## Ag3AlP2 (P21)
ML-r2SCAN+rVV10 results
C13: 69 GPa

## SrCaSn2Si2O10 (P21)
ML-DFT-r2SCAN results
C13: 77 GPa

## monoclinic In4Mg2Sr3 (C2/m)
ML-DFT-r2SCAN results
C13: 16 GPa

## BaLa3Fe3Sn7 (P1)
ML-DFT-r2SCAN results
C13: 35 GPa